Learned estimates of DFT results (not simulated directly)

ML-r2SCAN+rVV10 predicts that Li(110) on LaScO3(001) (orthorhombic perovskite type) (remark: this method failed a lab check) has an interface separation energy of 1.2 J m⁻².
ML-r2SCANh gives Zr2ScIn3Cu3Se6O3 in P21/m an optical dielectric constant of 9.
ML-HSE gives Ge on B's site in Ca7Zr(BO3)6 in R-3 (remark: further charges may be stable) a (+/0) level relative to the valence band maximum of 3.4 eV.
ML-r2SCAN+rVV10 with HSE06 band edges predicts that rhombohedral Ba3As2O8(0001) covered by cubic TaN(100) (remark: this method failed a lab check) has an n-type barrier height of 0.9 eV.